Machine-learning estimates, not calculations

[surrogate r2SCAN+rVV10] Au(001) on ThO2(111) (fluorite structure) (remark: this method failed a lab check: a work of adhesion's change between two substrates): ideal work of separation (W_sep) = 0.81 J m⁻²
[surrogate r2SCAN+rVV10] hexagonal close-packed Lu (0001)/cubic Fe₃O₄ (100) stack: separation work = 3.5 J m⁻²
[surrogate r2SCAN+rVV10] δ-TaNi₃ (010)/cubic BP (110) stack (remark: this method failed a lab check: work of separation): separation work = 3.84 J m⁻²
[surrogate r2SCAN+rVV10] chalcopyrite AgGaTe₂ (110)/tetragonal SnO₂ (101) stack: separation work = 0.73 J m⁻²
[surrogate r2SCAN+rVV10] NiAl(110) on Zr-ended CaZrO3(010) (orthorhombic perovskite structure) (remark: this method failed a lab check: a work of adhesion's change between two substrates): ideal work of separation (W_sep) = 1.27 J m⁻²
[surrogate r2SCAN+rVV10] hexagonal MoN (10-10)/tetragonal ZrS (001) stack: separation work = 1.25 J m⁻²
[surrogate r2SCAN+rVV10] tetragonal WSi₂ (001)/hexagonal TaB₂ (10-12) stack: separation work = 4.1 J m⁻²
[surrogate r2SCAN+rVV10] marcasite-type OsSb₂ (010)/tetragonal MgF₂ (110) stack: separation work = 0.35 J m⁻²
[surrogate r2SCAN+rVV10] Fm-3m BaTe(100) on Fm-3m CaO(100): separation work = 0.48 J m⁻²
[surrogate r2SCAN+rVV10] cubic YH₂ (110)/NaCl-type InTe (111) stack: separation work = 1.55 J m⁻²
[surrogate r2SCAN+rVV10] P-3m1 ZrS2(0001) on F-43m ZnS(111)B: separation work = 0.31 J m⁻²
[surrogate r2SCAN+rVV10] rock-salt ThGe (100)/A15 W (100) stack: separation work = 3.45 J m⁻²
[surrogate r2SCAN+rVV10] α-Tl (10-11)/bct In (001) stack: separation work = 0.89 J m⁻²
[surrogate r2SCAN+rVV10] face-centered cubic Rh (111)/foordite SnNb₂O₆ (100) stack (remark: this method failed a lab check: work of separation): separation work = 1.37 J m⁻²
[surrogate r2SCAN+rVV10] Pm-3m NdCd(100) on Pnma NdRhO3(100) (remark: this method failed a lab check: work of separation): separation work = 4.69 J m⁻²
[surrogate r2SCAN+rVV10] delafossite PtCoO₂ (0001)/tetragonal AgGaS₂ (103) stack (remark: this method failed a lab check: work of separation): separation work = 3.39 J m⁻²
[surrogate r2SCAN+rVV10] Pnma Pd3B(001) on R-3c LaCuO3(10-14): separation work = 2.56 J m⁻²
[surrogate r2SCAN+rVV10] P4/mmm MnGa(001) on P63/mmc Nb2AlC(10-10): separation work = 3 J m⁻²
[surrogate r2SCAN+rVV10] cubic Li₂Te (111)/cubic ZnSe (100) stack: separation work = 0.61 J m⁻²
[surrogate r2SCAN+rVV10] full-Heusler Co₂FeAl (110)/B1 LaBi (100) stack: separation work = 1.85 J m⁻²
[surrogate r2SCAN+rVV10] Be (0001)/MnP-structured NiSi (111) interface (remark: this method has passed no lab check, and failed one on pairs that react): ideal work of separation (W_sep) = 2.84 J m⁻²
[surrogate r2SCAN+rVV10] cubic Rb₂PtCl₆ (111)/orthorhombic CaH₂ (001) stack: separation work = 0.57 J m⁻²
[surrogate r2SCAN+rVV10] cubic LiBr (100)/orthorhombic LaRhO₃ (001) stack: separation work = 0.95 J m⁻²
[surrogate r2SCAN+rVV10] TiSi₂ (111) (Fddd)/β-Co (100) stack: separation work = 4.27 J m⁻²
[surrogate r2SCAN+rVV10] orthorhombic Cr₃C₂ (001)/cubic LaRu₂ (100) stack: separation work = 4.05 J m⁻²
[surrogate r2SCAN+rVV10] orthorhombic SrSn (111)/tetragonal ZnSiAs₂ (110) stack (remark: this method failed a lab check: work of separation): separation work = 1.23 J m⁻²
[surrogate r2SCAN+rVV10] B3 BeTe (110)/rhombohedral RbSmS₂ (0001) stack: separation work = 0.15 J m⁻²
[surrogate r2SCAN+rVV10] hexagonal InN (10-10)/cuprite Cu₂O (111) stack: separation work = 1.75 J m⁻²
[surrogate r2SCAN+rVV10] cubic Fe₄N (111)/rhombohedral TlBiTe₂ (01-12) stack (remark: this method failed a lab check: work of separation): separation work = 1.74 J m⁻²
[surrogate r2SCAN+rVV10] ζ-Fe2N-type W₂C (010)/tetragonal CuAlSe₂ (101) stack (remark: this method failed a lab check: work of separation): separation work = 2.57 J m⁻²
[surrogate r2SCAN+rVV10] orthorhombic SiS₂ (010)/monoclinic As₂Te₃ (001) stack: separation work = 0.22 J m⁻²
[surrogate r2SCAN+rVV10] α-Ti₃SiC₂ (0001)/hexagonal Sc₅Ge₃ (0001) stack: separation work = 3.43 J m⁻²